- Y2TiIr3P4 (#115): ML-r²SCAN resistivity times mean free path along worst axis 79 ×10⁻¹⁶ Ω m²
- Sr2LaSn2Te2 (P-3m1): ML-r²SCAN resistivity times mean free path along worst axis 196 ×10⁻¹⁶ Ω m²